Surrogate-model predictions

With estimated HSE06, we obtain for a nearest-neighbor pair of a Co atom at an interstitial site and P replacing a N atom in wurtzite AlN (remark: shallow levels aren't counted) a +3/+2 thermodynamic level (from VBM) of 0.65 eV. With ML-HSE06, we obtain for the 1NN complex of P substituting for Ga with the Al-on-Ga substitution in wurtzite GaN (space group P63mc) (remark: shallow levels aren't counted) a ε(+2/0) above the valence band maximum of 2.95 eV.